crystal; space group; system; theory; remark; result
Sc5Ta4RhC4; I4_1/a, #88; -; ML-DFT-r2SCAN; -; ħω_p 2.17 eV
AgCu3(1 1 2) slab; Pmmn, #59; -; ML-DFT-r2SCAN; -; vacuum work function 4.62 eV
amorphous Al64Zr20Ca9Nb7 oxide; -; -; ML-DFT-r2SCAN; a learned potential made the glass; low-frequency dielectric constant 12.8
Rb2Mo3O9(TeO3); P1; -; ML-DFT-HSE06; -; predicted band gap 3.69 eV
amorphous gallium-germanium-tellurium (14 at.% Ga, 28 at.% Ge and 58 at.% Te); -; -; ML-r2SCAN+D3; a learned potential made the glass; energy of formation -0.06 eV/atom
BaF2(110) on a Si(110) substrate, coincidence cell 2; -; -; ML-r2SCAN+rVV10; this method failed a lab check; work of separation W_sep 0.74 J/m^2
ScGa in contact with Si(001), with segregated Li; -; -; ML-r2SCAN with HSE06 band edges; this method failed a lab check; n-type barrier height 0.17 eV
Sc4Pd2FeAu; R-3m, #166; -; ML-DFT-r2SCAN; -; ħω_p 4.16 eV
amorphous Al-doped Ta2O5 (14 cation % Al); -; -; ML-r2SCAN with HSE06's shift; "a learned potential made the glass; this method failed a lab check"; predicted Tauc gap 4.72 eV
amorphous Al77La9Sn8Sc6 oxide; -; -; ML-DFT-r2SCAN; a learned potential made the glass; predicted electronic band gap taking tail states into account 3.76 eV
C10H12N4O5S; P1, #1; -; ML-G0W0 with spin-orbit coupling; -; predicted band gap 5.23 eV
RuN; P-3m1, #164; -; ML-DFT-r2SCAN; -; shear modulus G 119 GPa
H19C26N4O5; P-1, #2; -; ML-r2SCAN+rVV10; -; bulk elastic modulus 16.1 GPa
interface of Sn0.125Ge0.875 with Ge0.5Si0.5, coherently strained to (001)-oriented Si0.34375Ge0.65625; -; -; ML-HSE06+SOC; this method failed a lab check; conduction band offset of the second layer with respect to the first layer -0.16 eV
Ga3S; I-42m, #121; -; ML-DFT-r2SCAN; -; electron-phonon resistivity at 300 K 72 uOhm cm
ZrCrPt6(1 1 0) slab; P4/mmm, #123; -; ML-DFT-r2SCAN; -; vacuum work function 4.78 eV
Ba2Au3Sn4Ge; P-4m2, #115; -; ML-DFT-r2SCAN; -; bulk elastic modulus 61 GPa
Ru; P63/mmc; dilute V solute; ML-DFT-r2SCAN; -; impurity solution energy relative to its pure element -0.66 eV
interface of In0.625Al0.375As0.375P0.625 with Al0.6875Ga0.3125As0.125Sb0.875, coherently strained to (110)-oriented InP; -; -; ML-HSE06+SOC; this method failed a lab check; conduction band offset of the second layer with respect to the first layer 0.28 eV
In0.8125Al0.1875P/In0.1875Ga0.8125As0.5625Sb0.4375 on InAs0.125P0.875(110); -; -; ML-HSE06+SOC; this method failed a lab check; conduction band offset of the second layer with respect to the first layer -0.11 eV
ZrAl3Co5O13; Pmna, #53; -; ML-DFT-HSE06; -; ε∞ 4.69
monolayer GaSe/Y(0001) interface; -; -; ML-r2SCAN+rVV10 with HSE06 band edges; this method failed a lab check; n-type barrier height 1.60 eV
Zr3In3C; I4cm, #108; indium vacancy diffusion, path: the easiest; ML-r2SCAN on a learned potential's paths; -; diffusion barrier 0.45 eV
Ba2Mg3O5; P4/nmm; (100) surface; ML-DFT-r2SCAN; -; VBM depth below vacuum 3.76 eV
Sc2Co3Ir; P6_3/mmc, #194; -; ML-DFT-r2SCAN; -; predicted band gap 0.00 eV
Zr2Pd in contact with Ge(110); -; -; ML-DFT-r2SCAN; -; interfacial energy σ -0.41 J/m^2
HgCd2F6; P3112; -; ML-DFT-HSE06; -; ε∞ 2.69
Sc5Si3(0001) on a HfPdSn(100) substrate; -; -; ML-r2SCAN+rVV10; this method failed a lab check; work of separation W_sep 2.63 J/m^2
largely disordered Zr3Os on top of a-HfSiO4, with 2 interfacial O atoms per nm²; -; -; ML-DFT-r2SCAN; a learned potential made the glass; unrelaxed work of adhesion 2.93 J/m^2
CaSn(PO4)2; P-3, #147; P_Sn defect; ML-DFT-HSE06; further charges may be stable; (−/0) defect level above the top of the valence band 3.89 eV
Mg5In8Sn(2 1 1) slab; I-4, #82; -; ML-DFT-r2SCAN; -; vacuum work function 3.94 eV
MnIr2Al2; Cmmm, #65; -; ML-DFT-r2SCAN; -; predicted band gap 0.00 eV